Surrogate-model predictions

baddeleyite-type hafnium dioxide, arsenic substituting for hafnium adjacent to sulfur substituting for oxygen; surrogate HSE06; E_b (Fermi level in the middle of the gap, energy released on pairing): 1.6 eV
diamond cubic Si (Fd-3m), interstitial Co next to interstitial Ni; estimated HSE06; E_b (neutral defects, energy released on pairing): 0.18 eV
4H-SiC (P63mc), B on C's site next to Ba on C's site; ML-estimated HSE06; E_b (B_C× + Ba_C•• ⇌ (B_C-Ba_C)••, energy released on pairing): 1.33 eV